Approximate values from a learned model for materials that may not exist.

crystal & symmetry & method & max. phonon frequency [cm-1] \\
\hline
B14Ir2LaPV15 & P-42m & ML-DFT (r2SCAN) & 734 \\
CaMn2Fe14O24 & Cm & ML-r2SCAN+U & 696 \\
CsHS & P21/m & ML-DFT (r2SCAN) & 2632 \\
AsCd2F2I3Zn2 & C2/m & ML-r2SCAN+rVV10 & 441 \\
Ag2CaGeS4 & Pmn21 & ML-DFT (r2SCAN) & 407 \\
AuCoNi4 & F-43m & ML-DFT (r2SCAN) & 304 \\
BrHg3IrSe4 & P63mc & ML-r2SCAN+rVV10 & 240 \\
Co2VPd & Fm-3m & ML-DFT (r2SCAN) & 289 \\
Ba2F2Mg5O22Si8 & C2/m & ML-DFT (r2SCAN) & 1171 \\
FLaSe & P63/mmc & ML-DFT (r2SCAN) & 378 \\
Cs2Se2Zn & Cmmm & ML-r2SCAN+rVV10 & 330 \\
NiO9Sb2Sr3 & P63/mmc & ML-r2SCAN+U & 805 \\
AgLa3O6 & P2/m & ML-DFT (r2SCAN) & 630 \\
CaN4SrZr2 & Imm2 & ML-DFT (r2SCAN) & 744 \\
Mg4P6N12S & I-43m & ML-DFT (r2SCAN) & 1190 \\
TlBiP2S7 & P21/c & ML-r2SCAN+rVV10 & 628 \\
Cs2HgTe2 & Pbam & ML-r2SCAN+rVV10 & 202 \\
LuCu3Fe4O12 & Im-3 & ML-r2SCAN+U & 653 \\
Mn3Zn2CuSi2Se8 & P4mm & ML-DFT (r2SCAN) & 426 \\
Ba4P4Si & P42/nmc & ML-DFT (r2SCAN) & 435 \\
K2MnNaO4 & P21/m & ML-r2SCAN+U & 871 \\
CNb2 & P-31m & ML-DFT (r2SCAN) & 659 \\
BeMg12S13 & R3 & ML-DFT (r2SCAN) & 480 \\
ClLaPo & P4/nmm & ML-r2SCAN+rVV10 & 230 \\